Surrogate-model predictions

estimated HSE06 gives the B_Si substitutional defect as a nearest neighbour of the V_Si defect in beta-Si3N4 in P63/m (remark: shallow levels aren't counted) a thermodynamic charge transition level (-2/-3) from the valence band of 2.41 eV. estimated HSE06 predicts that the Cu_Ge-P_Ge complex in SiGe, ordered as zinc blende (the real alloy is random) has a binding energy evaluated at the valence band's top of 0.35 eV.